Predictions of a model fitted to DFT for possibly hypothetical materials (not first-principles results).

We ran ML-r2SCAN on a (001)-oriented orthorhombic Pd$_3$Zn surface (Pmma) and found that its surface energy σ is 1.53 J m-2. We ran ML-r2SCAN on a (111)-oriented tetragonal TiSn$_2$O$_6$ surface (P4$_2$/mnm) and found that its surface energy σ is 1.39 J m-2.